These calculated values have been blurred a little, so none is exact.

Within approximate PBE0, the binding energy E_b for Mg_Hf[2-] + H_i[+] → (Mg_Hf–H_i)[-] (> 0 is attractive) for the Mg_Hf-H_i associate in HZO (Pc, ordered arrangement of the alloy atoms) comes to 0.8 eV.
Approximate r²SCAN+rVV10 with HSE06 band edges puts the CBM of Bi2O2Se relative to TiO2 for tetragonal bismuth oxyselenide (101) deposited on titanium dioxide (110) [P4_2/mnm] at 0.29 eV.
The approximate HSE06 + SOC prediction for the CBM of Si0.53125Ge0.34375Sn0.125 relative to Si0.3125Ge0.6875 of the SiGe (Ge content 68.75%)/Si0.53125Ge0.34375Sn0.125 heterojunction on Ge(001) is about -0.13 eV.
Going by approximate r²SCAN with HSE06 band edges, the E_c − E_F at the interface for aluminum arsenide (001) with an α-FeSi2 overlayer (remark: this method failed a lab check: a barrier's change between two contacts on one III–V crystal; this method failed a lab check: a barrier's change between two nitrides or other such compounds on Si or Ge) should be about 0.48 eV.
The predicted segregation energy relative to bulk silicon for substitutional B on Ge or Si sites at the Si/Si0.75Ge0.25(001) heterointerface (2D concentration of 0.83×10¹⁴ atoms per cm²) (remark: the alloy is an ordered stand-in), using approximate DFT-r2SCAN, is -0.1 eV.
Approximate DFT-r2SCAN E_m (3D, upper bound) for diffusion of interstitial Co in zircon-type ZrSiO4 (I4_1/amd, +3 charge state) (remark: At the highest saddle the closed shell isn't the lowest electronic state; If the spin changes on the way, to 4 unpaired electrons, the barrier in r2SCAN could be as low as 1.07 eV; If the spin changes on the way, to 4 unpaired electrons, the barrier in HSE06 could be as low as 0.86 eV; If the spin changes on the way, to 2 unpaired electrons, the barrier in r2SCAN in the smaller cell could be as low as 1.23 eV): about 4.24 eV.
The short answer is that the approximate r²SCAN+rVV10 with HSE06 band edges E_c − E_F at the interface for α-cristobalite-structured silica(111) covered by silver(001) is 4.54 eV.
As for diffusion of C-site S via C vacancies in diamond-cubic carbon (Fd-3m, neutral) (remark: The program warned of excitonic_instability at the lowest form or on the highest hop, so an electronic state may not be the lowest), the 3D migration barrier with approximate DFT-r2SCAN comes out at 8.30 eV.
For the VBM of MgAl2Se4 relative to SrY2O4 of rhombohedral MgAl2Se4(0001) deposited on orthorhombic strontium yttrium oxide (001), approximate r²SCAN+rVV10 with HSE06 band edges yields about 0.94 eV.
The short answer is that the approximate DFT-HSE06 trap depth E_c − E_t (0/3+) for the N_O-Ta_Zr associate in monoclinic zirconia is 3.68 eV.
At the approximate r²SCAN (Ansatz, on a learned potential's structure, mesh ang: 32) level, the segregation energy normalized by the number of defects for a Σ11(332) grain boundary in tungsten with host atoms replaced by fluorine at the most spacious site and by hydrogen at the most crowded site is -1.2 eV.
Our approximate DFT-r2SCAN estimate of the trap level E_t − E_v (3-/2-) for the Li_Zn-Va_Zn associate in wurtzite zinc oxide is 1.12 eV.
We report the approximate HSE06 + SOC CBM of Al0.5Ga0.5P relative to GaP for the gallium phosphide/AlGaP (Al content 50%) heterojunction on GaP(110) as about -0.38 eV.
The approximate DFT-r2SCAN data give the 3D migration barrier for Se migration by the vacancy mechanism in GaP (F-43m, zinc-blende, on P's site, paired with a vacancy of P, charge -2) as 2.8 eV.
Our approximate PBE0 estimate of the trap level E_t − E_v (+/2+) for N on O's site next to N on O's site in HfZrO4 (Pc, an ordered alloy) is about 3.2 eV.
